{"compound": "cubic CdS(110) with a tetragonal AlInP2(100) [zincblende (110)] overlayer", "method": "ML-r2SCAN+rVV10 with HSE06 band edges", "valence offset (film less substrate) [eV]": 0.93}